Q: What does ML-HSE06 give for SrY<sub>2</sub>CuO<sub>5</sub> [P4/mbm]?
A: The electronic permittivity is 4.2.

Q: What does ML-r2SCAN give for RaBa<sub>7</sub>Nb<sub>8</sub>O<sub>24</sub>(O<sub>2</sub>)<sub>4</sub> [P1]?
A: The estimated band gap is 3.4 eV.

Q: What does ML-r2SCAN give for DyMn<sub>2</sub>Co<sub>3</sub> [P6<sub>3</sub>mc]?
A: The shear modulus is 50 GPa.

Q: What does ML-r2SCAN give for MoCo<sub>6</sub>As<sub>4</sub> [I4mm]?
A: The shear modulus is 75 GPa.

Q: What does ML-r2SCAN give for RbV<sub>2</sub>SbO<sub>8</sub> [Pnma]?
A: The hole mass is 6 m_e.

Task: estimate the ML-r2SCAN with HSE06 band edges result for a titanium atom occupying a scandium lattice site in Ba<sub>2</sub>Sc<sub>2</sub>(B<sub>2</sub>O<sub>5</sub>)(BO<sub>3</sub>)<sub>2</sub> [C2/c] (remark: further charges may be stable).
Answer: transition level above valence band (+1/0) 3.6 eV

Q: What does ML-HSE06 + spin-orbit coupling give for GaAs0.1875P0.8125/AlAs0.9375P0.0625 on Zn0.6875Cd0.3125S(001) (remark: this method failed a lab check)?
A: The electron barrier from the first layer into the second is -0.3 eV.

Q: What does ML-r2SCAN give for Ca4NiAg [C2/c]?
A: The estimated band gap is 0.0 eV.

Q: What does ML-r2SCAN+U+rVV10 give for the (010) surface of Cu<sub>3</sub>TaO<sub>4</sub> [C2/c]?
A: The surface energy is 0.8 J/m².

Task: estimate the ML-r2SCAN+rVV10 result for Ca<sub>5</sub>SnSe<sub>6</sub> [C2/m].
Answer: shear modulus 35 GPa

Task: estimate the ML-r2SCAN result for F8Mg [Immm].
Answer: bulk modulus 20 GPa

Task: estimate the ML-r2SCAN result for Sr<sub>4</sub>Au<sub>7</sub>Na<sub>9</sub> [P-4m2].
Answer: plasma frequency 3.2 eV

Q: What does ML-r2SCANh give for BaLaScZrO<sub>6</sub> [Pc]?
A: The formation energy is -3.7 eV per atom.

Task: estimate the ML-r2SCAN result for MgHgSi<sub>2</sub>P<sub>4</sub> [I-4] (remark: without LO-TO splitting).
Answer: highest zone-center phonon 479 cm⁻¹

Q: What does ML-HSE06, on the structure from r2SCAN+U give for W<sub>6</sub>Ge<sub>3</sub>O<sub>11</sub> [P-3m1]?
A: The electronic permittivity is 6.9.

Task: estimate the ML-r2SCAN+rVV10 result for the (110) surface of Sr4As2S [I4/mmm].
Answer: surface energy 0.7 J/m²

Task: estimate the ML-r2SCAN result for SrRh<sub>2</sub>Ir [R-3m].
Answer: formation energy -0.2 eV per atom

Q: What does ML-r2SCAN give for a-Se<sub>0.86</sub>Zr<sub>0.14</sub> (remark: a learned potential made the glass)?
A: The static dielectric constant is 11.

Q: What does ML-HSE06 give for BaZnTi2N4 [P2_1/c]?
A: The electronic permittivity is 6.3.

Task: estimate the ML-r2SCAN+rVV10 with HSE06 band edges result for FeF<sub>2</sub>(101) with a Si<sub>2</sub>CN<sub>4</sub>(100) overlayer.
Answer: valence offset (film less substrate) -1.4 eV

Task: estimate the ML model of a dielectric-dependent hybrid + spin-orbit coupling result for the β-Al<sub>1.5</sub>Ga<sub>0.5</sub>O<sub>3</sub>/β-Al<sub>0.75</sub>Ga<sub>1.25</sub>O<sub>3</sub> heterojunction (substrate: β-Al<sub>0.75</sub>In<sub>0.5</sub>Ga<sub>0.75</sub>O<sub>3</sub>(−201)) (remark: this method failed a lab check).
Answer: electron barrier from the first layer into the second -0.6 eV

Task: estimate the ML-r2SCAN+rVV10 with HSE06 band edges result for a LaRh<sub>2</sub>(100) contact on LaOS(110) (remark: this method failed a lab check).
Answer: electron barrier 1.0 eV

Task: estimate the ML-r2SCAN+rVV10 with HSE06 band edges result for the Ta(111)–monolayer SnS<sub>2</sub> interface (remark: this method failed a lab check).
Answer: electron barrier 0.8 eV

Task: estimate the ML-r2SCANh result for Hf<sub>3</sub>Ga<sub>3</sub>Bi<sub>3</sub>CO<sub>16</sub> [C2].
Answer: static dielectric constant 26

Task: estimate the ML-r2SCAN result for Na<sub>2</sub>ZnS<sub>2</sub> [Ibam] (remark: without LO-TO splitting).
Answer: highest zone-center phonon 320 cm⁻¹

Task: estimate the ML-RPBE result for the (114) surface of BaHo<sub>12</sub>Zn<sub>46</sub>Ni<sub>2</sub>Ru<sub>3</sub> [I-4m2].
Answer: adsorption energy of N by RPBE -0.8 eV

Task: estimate the ML-r2SCAN+rVV10 result for a-Te<sub>0.43</sub>Ge<sub>0.41</sub>In<sub>0.16</sub> (remark: a learned potential made the glass).
Answer: density 5.7 g/cm³

Task: estimate the ML-r2SCAN+rVV10 with HSE06 band edges result for a vacancy on the polonium sublattice in Zn<sub>4</sub>PoSe<sub>3</sub> [R3m] (at the defect's most favorable μ limit) (remark: further charges may be stable).
Answer: formation energy with Fermi level in mid gap 1.2 eV

Task: estimate the ML-r2SCAN result for Mg3Cd14Te2Se15 [P3m1].
Answer: bulk modulus 49 GPa

Q: What does ML-r2SCAN+rVV10 give for P-3m1 Ti2O(0001) on Im-3m W(111) (remark: this method failed a lab check)?
A: The work of separation is 4.8 J/m².

Q: What does ML-PBEsol + spin-orbit coupling give for SrAl [Cmcm]?
A: The phonon-limited resistivity at 300 K is 46 μΩ cm.

Q: What does ML-r2SCAN+rVV10 give for a Ru(0001)/Na<sub>3</sub>AgO<sub>2</sub>(112) stack (remark: this method failed a lab check)?
A: The work of separation is 1.4 J/m².